Surrogate-model predictions

monoclinic HfO2 [P21/c], nearest-neighbour configuration of N at an interstitial site and In at a site normally held by Hf by estimated HSE06 → binding energy (positive if they attract) (In_Hf(-1) + N_i(-3) → In_Hf–N_i(-4)) -0.42 eV
4H-SiC, Al on C's site next to Pt on C's site by ML-estimated HSE06 (remark: shallow levels aren't counted) → 0/-1 charge-state transition energy above the VBM 1.97 eV